{"compound": "a-Al–Sr–O (29.1 at.% Al, 13.7 at.% Sr and 57.3 at.% O)", "method": "ML-r2SCAN+rVV10", "remark": "a learned potential made the glass", "formation energy per atom (E_form) [eV atom⁻¹]": -3.27}
{"compound": "PdZn on 3C-SiC(001)", "method": "ML-r2SCAN with HSE06 band edges", "remark": "this method failed a lab check", "n-type SBH [eV]": 0.73}
{"compound": "RuC4O4 (ruthenium tetracarbonyl)", "space_group": "Ibam, orthorhombic", "system": "(010) surface plane, from the bulk band edges", "method": "ML-HSE06 hybrid DFT", "ionization potential (IP) [eV]": 6.41}
{"compound": "Hf5TaPt6In4Sb2", "space_group": "C2", "system": "neutral In vacancy, In-rich", "method": "ML-r2SCAN meta-GGA", "E_f [eV]": 3.24}